About these data: all values are estimated by a machine-learned model of the named method and are neither calculated nor measured. Some random noise has been added.

Our ML-estimated r2SCAN estimate of the relaxed separation work (lower of the values for leaving the impurity on the film or on the substrate) for an overlayer of Ru(0001) on TiO2(110) (rutile structure) with O at 0.17 monolayer coverage at the buried interface (remark: not checked against measurements) is 1.12 J/m2.
With exchange and correlation described by ML-estimated HSE06, the pair binding energy (energy of the isolated neutral defects minus that of the neutral pair) for the first-neighbour pair formed by the Li interstitial and interstitial F in SiGe is 1.0 eV.
The ML-estimated HSE06 number for the association energy (energy released on pairing, with all species neutral) of O at an interstitial site with one P atom in place of a host Cd atom as its nearest neighbour in zinc-blende CdTe is 3.11 eV.
As for an extra Pt atom between lattice sites next to a single C interstitial in SiGe, ordered as zinc blende (the real alloy is random) (remark: all defects neutral), the binding energy with ML-estimated HSE06 comes out at 1.1 eV.
The relaxed separation work for Cu(111) on LaScO3(100) (orthorhombic perovskite structure) with H at 0.33 monolayer coverage between them (remark: this method failed a lab check: a work of adhesion's change between two substrates), according to ML-estimated r2SCAN+rVV10, is 1.16 J/m².
Applied to the Zr2Si/Si(111) heterointerface hosting an interstitial Na atom (remark: an idealized interface), ML-estimated r2SCAN gives the interface segregation energy (lowest-energy interface site minus semiconductor bulk site) as -0.9 eV.
ML-estimated r2SCAN+rVV10 predicts the relaxed separation energy per unit area for the Sr(111)/N-ended Ta2N(-12-11) (ε-Fe2N structure) boundary decorated with H at a dose of 5.9e14 cm^-2 (remark: this method has passed no lab check, and failed one on pairs that react) to be about 2.0 J/m2.
The ML-estimated r2SCAN number for the solute segregation energy (energy with the dopant at its preferred interface site less that with it in the semiconductor) of P occupying one Si site at the boundary between Si(110) and a film of HfRh3 (relaxed from COD 1537856) (remark: an idealized interface) is -2.50 eV.
The predicted defect-pair binding energy (all species neutral, positive for attraction) for Ni at an interstitial site with the N interstitial as its nearest neighbour in fluorite CaF2, using ML-estimated HSE06, is about 6.6 eV.
Applied to a pair of adjacent defects in monoclinic ZrO2 comprising an interstitial Li atom and one Zr atom in an interstitial position (remark: all defects neutral), ML-estimated HSE06 gives the defect-defect binding energy as -0.1 eV.
What does ML-estimated r2SCAN give for the segregation energy of the Lu/Si(001) heterointerface hosting substitutional Mg (remark: an idealized interface)? -2.57 eV.
For the Cl_i defect in the interfacial region of VGe2 (CrSi2 type)/SiGe(110) (remark: an idealized interface), the interfacial segregation energy expected from ML-estimated r2SCAN is about -2.2 eV.
For reference, the ML-estimated HSE06 pair binding energy (energy of the isolated neutral defects minus that of the neutral pair) for one As atom in place of a host Si atom in the first coordination shell of a single Al interstitial in β-Si3N4 is about 3.73 eV.
The ML-estimated HSE06 value of the pair stabilization energy (energy saved by combining two neutral defects into a neutral complex) for monolayer WSe2 with Mg on the W sublattice sitting right next to Bi at a site normally held by Se is 0.93 eV.
Modelling a dopant-vacancy complex of composition Mg2S2V in Ge (Fd-3m) with ML-estimated HSE06, one finds that the overall cluster binding energy (all species neutral, positive when more stable than the fully separated parts) is 6.20 eV.
The entry for the TiN(001)/NiGe(210) (MnP structure) interface with an amount of N equivalent to 0.29 ML (remark: this method has passed no lab check, and failed one on pairs that react) records the ML-estimated r2SCAN+rVV10 work of separation (relaxed, with the impurity staying on whichever surface gives the lower energy) as about 2.3 J/m².
The ML-estimated HSE06 data give the pair binding energy (neutral charge states, negative if unbound) for the first-neighbour pair formed by an interstitial Ni atom and Ru at a site normally held by Si in Si as 1.3 eV.
